A fitted model's guesses for materials that may not exist (not simulated directly)

With ML-HSE06 on a learned potential's paths, we obtain for tellurium vacancy (Vac_Te) diffusion in Hf7TeO16 (P1, No. 1) (ion charge: 3, path: the easiest) a migration barrier of 2.88 eV. With ML-r2SCAN+rVV10, we obtain for Rb2ZrS3 (P21/c) a mean lattice thermal conductivity with one isotope of each element at 300 K by the Boltzmann equation in r2SCAN of 0.68 W/(m K). Calculations on V9H14Ru9O2 (P-1, No. 2) with ML-r2SCAN+rVV10 yield an energy of formation of -0.41 eV per atom. Calculations on the (001) surface of Pt2AgGa (P4/mmm) with ML-r²SCAN yield a surface energy of 1.26 J/m². Calculations on the (111) facet of yttrium magnesium gold oxide (YMgAuO3) (P21/c, No. 14) with ML-r²SCAN yield a surface energy of 0.96 J/m². With ML-r²SCAN, we obtain for a-Si0.6Hf0.31Ta0.09O2.04 (remark: a learned potential made the glass) a static dielectric constant of 7.32. With ML-HSE06, we obtain for Bi2ThOs4Si2P2 (R-3m, No. 166) an estimated band gap of 0.00 eV. Calculations on the (2-1-16) surface of CoSn(AsO3)2 (R-3) (from the bulk band edges) with ML-HSE06 yield an ionization potential of 6.15 eV. With ML-r²SCAN, we obtain for intermetallic MnPdCu6 (P-6m2, No. 187) an energy of formation of -0.05 eV per atom. With ML-r²SCAN, we obtain for the (310) facet of plutonium aluminum oxide (Pu5AlO4) (I4/m, No. 87) an adsorption energy of H by r2SCAN of -0.64 eV. With ML-r2SCAN with HSE06 band edges, we obtain for VRh deposited on Ge(110) (remark: this method failed a lab check) an electron barrier of 0.59 eV. With ML-r2SCAN+rVV10 with HSE06 band edges, we obtain for CuAu(101) on Hf-ended SrHfO3(010) (orthorhombic perovskite structure) an electron barrier of 2.83 eV. With ML-HSE06, we obtain for Na3Ca(CO3)(AsO4) (P21/m, No. 11) an electronic permittivity of 2.42. With ML-r²SCAN, we obtain for amorphous SiO2/HfO2 with an oxide layer of 50% Ce and 50% Yb, at 3.6×10¹⁴ cations/cm² (remark: a learned potential made the glass; this method failed a lab check; the HfO2 is largely crystalline) a threshold shift of -0.345 V. Calculations on a neutral vanadium vacancy defect (Va_V) in intermetallic Ti2V2Ga3Pt9 (C2/m, No. 12) (vanadium chemical potential at its upper limit) with ML-r2SCAN+rVV10 yield a defect formation energy of 1.97 eV. Calculations on a gadolinium substitutional on calcium (Gd_Ca) in calcium titanium oxide (CaTiO3) (Pnma, No. 62) with an ML model of the study of a defect (r2SCAN, against HSE06's band edges) (remark: further charges may be stable) yield a defect's formation energy in mid-gap, under the growth that favours it of -2.26 eV.